compound; space group; functional; birefringence
K₃Mo(PO₄)₂; P-3m1, no. 164; ML-DFT-HSE06; 0.03
YSiP3O11; R-3c; ML-DFT-HSE06; 0.02
AlMg₃Hf₃F₂₁; P42₁2, no. 90; ML-PBE0, of the electrons alone, at long wavelengths; 0.00
TeWO4; Cc; ML-DFT-HSE06; 0.25
Mg2GaNbO6; R3; ML-DFT-r2SCAN; 0.05
Fe2PdO4; P-43m; ML-HSE06, on the structure from r2SCAN+U, of the electrons alone, at long wavelengths; 0.01
Ba₂P₂O₇ (dibarium diphosphate); Im-3, no. 204; ML-r2SCAN and HSE06; 0.00
CdBiSbSe2Cl4; P21; ML-DFT-HSE06; 0.37
Ag₅PS₄Br₂; Amm2, no. 38; ML-r2SCAN, of the electrons alone, at long wavelengths; 0.09
Sr₄MnIrO₈; Cmmm, no. 65; ML-r2SCAN+U and HSE06; 0.16
Ba₂TiO₃F₂; P4/nmm, no. 129; ML-DFT-HSE06; 0.12
LaWN₃ (lanthanum tungsten nitride); C2/c, no. 15; ML-DFT-r2SCAN; 0.21
SrHf₇ScFe₃O₂₁; R3, no. 146; ML-HSE06, on the structure from r2SCAN, of the electrons alone, at long wavelengths; 0.04
Ti₃TlB₂PO₁₃; P-1, no. 2; ML-r2SCAN, of the electrons alone, at long wavelengths; 0.14
Ca₂YAg₅S₆; C2/m, no. 12; ML-DFT-r2SCAN; 0.14
YNbO₄ (yttrium niobate); C2/m, no. 12; ML-DFT-HSE06; 0.09